Learned estimates of DFT results for real and hypothetical materials (not first-principles results):

Q: What does ML-r²SCAN+rVV10 give for the orthorhombic LiC (011)/cubic BaSnO3 (100) interface, fit 3?
A: The minimum atom–atom distance between film and substrate is 1.90 Å.

Q: What does ML-r²SCAN+rVV10 give for the orthorhombic ZrGe2 (010)/D03 Fe3Si (110) interface?
A: The minimum atom–atom distance between film and substrate is 2.43 Å.

Task: estimate the ML-r²SCAN+rVV10 result for the SnSe (010) [Cmcm]/tetragonal MgH2 (100) interface.
Answer: minimum atom–atom distance between film and substrate 2.40 Å

Q: What does ML-r²SCAN+rVV10 give for the monoclinic ZrTe3 (001)/tetragonal AgYTe2 (001) interface?
A: The minimum atom–atom distance between film and substrate is 3.37 Å.

Task: estimate the ML-r²SCAN+rVV10 result for P6/mmm VB2(10-11) on Fm-3m Co2FeAl(111).
Answer: minimum atom–atom distance between film and substrate 1.93 Å

Task: estimate the ML-r²SCAN+rVV10 result for F-43m GaAs(110) on Imma Zn2SnO4(001) [spinel (100)].
Answer: minimum atom–atom distance between film and substrate 1.89 Å

Q: What does ML-r²SCAN+rVV10 give for the hexagonal AuSn (10-11)/cubic GaSb (100) interface?
A: The minimum atom–atom distance between film and substrate is 2.56 Å.

Task: estimate the ML-r²SCAN+rVV10 result for Cmcm TiSi2(010) on Fd-3m C(111).
Answer: minimum atom–atom distance between film and substrate 2.00 Å

Task: estimate the ML-r²SCAN+rVV10 result for Pm-3m VIr3(100) on P63/mmc NiAs(10-10).
Answer: minimum atom–atom distance between film and substrate 2.41 Å

Q: What does ML-r²SCAN+rVV10 give for the tetragonal ThOS (001)/cubic Ca (111) interface?
A: The minimum atom–atom distance between film and substrate is 2.73 Å.

Q: What does ML-r²SCAN+rVV10 give for the tetragonal InGaAs2 (001) [zincblende (100)]/orthorhombic Ni2Si (001) interface?
A: The minimum atom–atom distance between film and substrate is 2.28 Å.

Task: estimate the ML-r²SCAN+rVV10 result for Pnnm Pd2B(101) on Fm-3m AgCl(100).
Answer: minimum atom–atom distance between film and substrate 2.39 Å

Task: estimate the ML-r²SCAN+rVV10 result for the hexagonal AuSn (0001)/SiO2 (101) [I-42d] interface.
Answer: minimum atom–atom distance between film and substrate 2.06 Å

Task: estimate the ML-r²SCAN+rVV10 result for the trigonal Sc2C (10-10)/TiSi2 (010) [Fddd] interface, fit 3.
Answer: minimum atom–atom distance between film and substrate 1.96 Å

Task: estimate the ML-r²SCAN+rVV10 result for P-6m2 MoP(10-11) on P42/mnm TaO2(110).
Answer: minimum atom–atom distance between film and substrate 2.09 Å

Q: What does ML-r²SCAN+rVV10 give for the hexagonal MoSe2 (0001)/cubic LaRh2 (111) interface?
A: The minimum atom–atom distance between film and substrate is 2.47 Å.

Q: What does ML-r²SCAN+rVV10 give for the orthorhombic Pd7Se4 (010)/rhombohedral CaCN2 (11-20) interface?
A: The minimum atom–atom distance between film and substrate is 2.16 Å.

Task: estimate the ML-r²SCAN+rVV10 result for the rhombohedral RbLaO2 (0001)/t-ZrO2 (101) interface.
Answer: minimum atom–atom distance between film and substrate 3.17 Å

Task: estimate the ML-r²SCAN+rVV10 result for the tetragonal NbP (001)/cubic CsBr (110) interface.
Answer: minimum atom–atom distance between film and substrate 2.81 Å

Q: What does ML-r²SCAN+rVV10 give for the cubic TiN (100)/cubic BeSe (110) interface?
A: The minimum atom–atom distance between film and substrate is 2.67 Å.

Q: What does ML-r²SCAN+rVV10 give for the hexagonal AuSn (0001)/monoclinic MgV2O6 (001) interface?
A: The minimum atom–atom distance between film and substrate is 2.20 Å.

Q: What does ML-r²SCAN+rVV10 give for the cubic KBr (100)/tetragonal Cu2CdSnS4 (001) interface?
A: The minimum atom–atom distance between film and substrate is 2.63 Å.

Task: estimate the ML-r²SCAN+rVV10 result for the delafossite PtCoO2 (01-12)/orthorhombic Ni2Si (001) interface.
Answer: minimum atom–atom distance between film and substrate 1.74 Å

Q: What does ML-r²SCAN+rVV10 give for the cubic TbHg (110)/cubic Si (110) interface, fit 3?
A: The minimum atom–atom distance between film and substrate is 2.69 Å.